Surrogate-model predictions

## beta-SiC, B_C-Cl_C pair
estimated HSE06 results
binding energy (positive if they attract) (B_C(-1) + Cl_C(+2) → B_C–Cl_C(+1)): 1.13 eV

## diamond cubic Si, pair made of silver on a lattice site and an interstitial vanadium atom
ML-predicted HSE06 results
binding energy (Ag_Si^- + vanadium_i^0 ⇌ (Ag_Si–vanadium_i)^-, isolated defects minus complex): 1.91 eV

## monoclinic HfO2 (space group P21/c), F-on-O substitution in the first coordination shell of the Fe_i defect
estimated HSE06 results
binding energy with pair and constituents neutral: 0.65 eV

## α-quartz SiO2, S substituting for O paired with Y at a Si site
ML-estimated HSE06 results
binding energy (positive if they attract) (Fermi level at mid-gap): 0.52 eV

## α-Al2O3, Be on Al's site next to Zn on Al's site
surrogate HSE06 results
neutral binding energy: 0.56 eV

## wurtzite AlN, nearest-neighbor pair of Ge replacing an Al atom and As in place of one Al atom
ML-HSE06 results
binding energy (positive if they attract) (As_Al(0) + Ge_Al(+1) → As_Al–Ge_Al(+1)): 0.15 eV